Estimated by a model fitted to DFT

monoclinic gallium(III) oxide, pair made of C on the O site and the Fe interstitial; ML-predicted DFT-HSE06; complex binding energy for (C_O-Fe_i)′ formed from C_O′ + Fe_i^{×} (positive means attraction): 1.12 eV
Si (silicon), pair made of Au on a lattice site and the Ni interstitial; ML-estimated DFT-HSE06; complex binding energy for (Au_Si-Ni_i)^{×} formed from Au_Si^{×} + Ni_i^{×} (positive means attraction): 0.64 eV
C (carbon) in #227, pair made of Sc on a lattice site and Sn on a lattice site; estimated DFT-HSE06 (remark: shallow levels aren't counted); charge-state transition level (+1/0) referenced to the VBM: 3.29 eV
4H-SiC in P63mc, O on Si's site next to Pt on C's site; ML-DFT-HSE06; complex binding energy for (O_Si-Pt_C)′′ formed from O_Si^{×} + Pt_C′′ (positive means attraction): 3.2 eV
monoclinic hafnia, pair made of the Cu interstitial and the H interstitial; surrogate DFT-HSE06; complex binding energy for Fermi level at the host's own trapped hole's level (positive means attraction): -0.79 eV
bixbyite scandia, pair made of S on the O site and W on the Sc site; ML-predicted DFT-HSE06; complex binding energy for neutral defects (positive means attraction): 0.85 eV
bixbyite In2O3 in Ia-3, Te on O's site next to Zr on In's site; ML-estimated DFT-HSE06; complex binding energy for neutral defects (positive means attraction): 0.04 eV
monoclinic ZrO2 in P21/c, Al on Zr's site next to Ta on Zr's site; ML-predicted DFT-HSE06; complex binding energy for (Al_Zr-Ta_Zr)^{••} formed from Al_Zr^{•} + Ta_Zr^{•} (positive means attraction): 0 eV